ML-r²SCAN gives the amorphous HfO₂/Zr₃Ti interface, with 2 interfacial O atoms per nm² (remark: a learned potential made the glass; this method failed a lab check) an effective work function of 3.55 eV.
ML-r2SCAN+U gives TiMnMgO₅ in P-1, No. 2 a hole mass of 4.0 m_e.
an ML model of a dielectric-dependent hybrid + SOC gives the PbZr₀.₂₅Sn₀.₇₅O₃/BaSn₀.₂₅Ti₀.₇₅O₃ heterojunction on a (001) PrScO₃ substrate (remark: this method failed a lab check) an electron barrier from the first layer into the second of -0.56 eV.
ML-r²SCAN gives the (001) surface of ScCoGe in Pnma a surface energy of 1.91 J/m².
ML-r2SCAN+rVV10 gives K6AlI7Br2Cl in C2/m a hole mass of 4.2 m_e.
ML-r2SCAN+rVV10 predicts that MgGa₂Te₄ in bilayer form (remark: this method failed a lab check) has a work of separation of 0.243 J/m².
ML-r2SCAN+rVV10 gives non-crystalline InSiTeSe (atomic ratio In:Si:Te:Se = 21:14:44:21) (remark: a learned potential made the glass) a density of 4.93 g/cm³.
ML-r2SCAN+rVV10 gives C12H13BrN2O4 in P21 an estimated band gap of 3.17 eV.